Machine-learning estimates for materials that may not exist (not first-principles results):

1. ZrPd3/Cd2SeTe(110) contact: ML-r²SCAN interface energy 0.95 J/m²
2. VPt2 on CdS(000-1): ML-r²SCAN interface energy 1.11 J/m²